Learned estimates of DFT results for known or invented materials (not simulated directly).

Crystal, Space group, Case, Theory, Remark, Result
CsTi2VGaRuO11, "P3m1, trigonal", -, ML-r²SCAN+rVV10, -, G 38 GPa
film of orthorhombic BaCO3(101) on N(100) [Fd-3m], -, -, ML-r²SCAN+rVV10 with HSE06 band edges, -, valence-band offset (BaCO3 minus N) 0.9 eV
Rb2PbSeO, "P21/m, monoclinic", -, ML-r²SCAN+rVV10, -, formation enthalpy -1.3 eV per atom
"film of cubic RbI(110) on cubic SrTiO3(110), lattice match 2", -, -, ML-r²SCAN+rVV10 with HSE06 band edges, -, valence-band offset (RbI minus SrTiO3) 0.4 eV
InAs1−xPx (x = 0.375)/In0.75Al0.25As0.875Sb0.125 (substrate: Al0.0625Ga0.9375Sb(001)), -, -, ML-HSE06 with spin–orbit coupling, this method failed a lab check, valence-band offset (InAs0.625P0.375 minus In0.75Al0.25As0.875Sb0.125) -0.1 eV
LaB2H6N12, "P21, monoclinic", -, ML-r²SCAN+rVV10, without LO-TO splitting, ω_max(Γ) 3775 cm^-1
Ta3CrB8, "P6/mmm, hexagonal", (10-12) surface plane, ML-r2SCAN, -, WF 4.5 eV
CaPo, "Fm-3m, cubic", -, ML-HSE06, -, high-frequency dielectric constant ε_∞ 6.8
CsKGa2S4, "P1, triclinic", -, ML-r²SCAN+rVV10, -, average electron effective mass 0.4 mₑ
PdSc/a-Al2O3, -, -, ML-r2SCAN, a learned potential made the glass; this method failed a lab check, effective work function (EWF) 3.6 eV
BaMgSnWO6, "R3m, rhombohedral", -, ML-r2SCAN, -, ion-clamped dielectric constant (r²SCAN) 4.9
Pt6PdSb, Fm-3m, -, ML-r2SCAN, -, bulk elastic modulus 233 GPa